# Properties predicted by machine learning

crystal & symmetry & case & functional & remark & result \\
\hline
Ti$_2$CrC$_3$ & P6$_3$/mmc, hexagonal & - & ML-DFT (r2SCAN) & - & formation energy -0.60 eV/atom \\
SrZn$_2$P$_2$(10$\bar{1}$1) (P$\bar{3}$m1)/lanthanum aluminate (110) (Pm$\bar{3}$m) heterojunction, coincidence cell 2 & - & - & ML-r2SCAN+rVV10 with HSE06 band edges & - & valence offset (film less substrate) 3.68 eV \\
Na$_9$GdSi$_4$S$_{12}$ & C2, monoclinic & - & ML-r2SCAN+rVV10 & - & mean lattice thermal conductivity with one isotope of each element at 300 K by the Boltzmann equation in r2SCAN 1.08 W/(m K) \\
amorphous Si61P20Y19 oxide & - & - & ML-DFT (r2SCAN) & a learned potential made the glass & estimated gap with tail states 4.85 eV \\
Si in Pd at 800 K & - & - & ML-DFT (r2SCAN) & - & free energy of segregation to grain boundaries -0.92 eV \\
LiCaLu$_{31}$O$_{46}$(010) & P1, triclinic & from the bulk band edges & ML-hybrid DFT (HSE06) & - & ionization energy 3.10 eV \\
AlSF & P2$_1$3, cubic & - & ML-r2SCAN+rVV10 & - & shear modulus 30.8 GPa \\
NaCaScF$_6$ & P312, trigonal & - & ML-DFT (r2SCAN) & - & hole mass 15.8 m_e \\
PtAl/a-HfSiO$_4$ & - & - & ML-DFT (r2SCAN) & a learned potential made the glass; this method failed a lab check & effective work function 4.38 eV \\
PdMo$_6$Te$_6$(100) & C2, monoclinic & - & ML-r2SCAN+rVV10 & - & surface energy 0.28 J/m2 \\
C$_8$H$_6$BrN$_3$S & P2$_1$/c, monoclinic & - & ML-r2SCAN+rVV10 & - & mean electron effective mass 5.3 m_e \\
MnCo$_5$Ga$_4$ & C2/m, monoclinic & - & ML-DFT (PBEsol) & - & phonon-limited resistivity at 300 K 28.9 μΩ cm \\
MgSiB$_2$(201) & P4$_2$/mmc, tetragonal & - & an ML model of the study of adsorption in HSE06+D4 (starting from r2SCAN+rVV10's structures) & - & adsorption energy of CO by HSE06+D4 -1.51 eV \\
Hf$_2$Ge & P6$_3$/mmc, hexagonal & - & ML-DFT (r2SCAN) & - & estimated band gap 0.00 eV \\
Na$_2$SO$_4$·8H$_2$O(001) & P$\bar{1}$, triclinic & - & ML-DFT (r2SCAN) & - & ionization energy 6.52 eV \\
K$_4$NiF$_6$ & R$\bar{3}$c, rhombohedral & - & ML-r2SCAN+U+rVV10 & - & shear modulus 21.0 GPa \\
Ca$_3$Ir$_4$Au$_4$ & I$\bar{4}$3m, cubic & - & ML-DFT (r2SCAN) & - & bulk modulus 130 GPa \\
potassium hydride (100) (Fm$\bar{3}$m)/titanium trisulfide (10$\bar{1}$) (P2$_1$/m) stack & - & - & ML-r2SCAN+rVV10 & this method failed a lab check & work of separation 0.29 J/m² \\
glassy Sn–In–Hf–W–O (23.7 at.% Sn, 6.1 at.% In, 2.7 at.% Hf, 1.4 at.% W and 66.1 at.% O) & - & - & ML-r2SCAN+rVV10 & a learned potential made the glass & density 6.89 g/cm³ \\
MnTl$_3$Fe$_3$Sn$_2$O$_{10}$ & Cm, monoclinic & - & ML-r2SCAN+U & - & mean electron effective mass 0.52 m_e \\
orthorhombic bismuth tantalate(010) & - & - & ML-RPBE & - & adsorption energy of Cl by RPBE 0.82 eV \\
Sr$_4$Co$_7$Pt$_6$Rh$_4$ & R$\bar{3}$m, rhombohedral & - & ML-DFT (r2SCAN) & - & estimated band gap 0.00 eV \\
technetium/a-HfO$_2$ & - & - & ML-DFT (r2SCAN) & a learned potential made the glass; this method failed a lab check & effective work function 4.08 eV \\
Rb$_2$Pd$_3$Se$_4$ & Fddd, orthorhombic & Ag in an interstitial position (Ag$_{i}$), optimal growth conditions for forming the defect & ML-r2SCAN+rVV10 with HSE06 band edges & further charges may be stable & formation energy with Fermi level in mid gap 1.07 eV \\